These calculated values have been blurred a little, so none is exact

When the first-neighbour pair formed by Y on the Hf sublattice and Nb on the Hf sublattice in monoclinic HfO2 is calculated with approximate HSE06, the association energy for Nb_Hf(0) + Y_Hf(-1) → Nb_Hf–Y_Hf(-1) is 0.49 eV. When the first-neighbour pair formed by substitutional Ca on the Al site and one Ga atom in place of a host Al atom in α-Al2O3 in R-3c is calculated with approximate HSE06, the +2/+1 thermodynamic level below the CBM is 7.18 eV.